Li2Te (111)/ZnSe (111)A heterostructure, coincidence cell 2 by ML-r²SCAN+rVV10 with HSE06 band edges => band offset VBM(Li2Te) − VBM(ZnSe) -0.16 eV
Ca2SnO4 (101)/BaSnO3 (110) heterostructure, coincidence cell 2 by ML-r²SCAN+rVV10 with HSE06 band edges => band offset VBM(Ca2SnO4) − VBM(BaSnO3) 0.48 eV
RbBr (100)/BeSe (110) heterostructure by ML-r²SCAN+rVV10 with HSE06 band edges => band offset VBM(RbBr) − VBM(BeSe) -0.70 eV
Na3P (0001)/InTaO4 (11-1) heterostructure by ML-r²SCAN+rVV10 with HSE06 band edges => band offset VBM(Na3P) − VBM(InTaO4) 3.50 eV
Ba2ZrS4 (001)/ScAlN2 (100) [wurtzite (11-20)] heterostructure by ML-r²SCAN+rVV10 with HSE06 band edges => band offset VBM(Ba2ZrS4) − VBM(ScAlN2) -0.34 eV
I4/mmm Tb2O2Te(103) on Cmc21 SrBi2Ta2O9(100) by ML-r²SCAN+rVV10 with HSE06 band edges (remark: 4f levels left out) => band offset VBM(Tb2O2Te) − VBM(SrBi2Ta2O9) 2.67 eV
GeSe (100)/PbTe (100) heterostructure by ML-r²SCAN+rVV10 with HSE06 band edges => band offset VBM(GeSe) − VBM(PbTe) -0.08 eV
I-42m Cu2CdSnTe4(001) on R-3m NaLuS2(0001) by ML-r²SCAN+rVV10 with HSE06 band edges => band offset VBM(Cu2CdSnTe4) − VBM(NaLuS2) 0.43 eV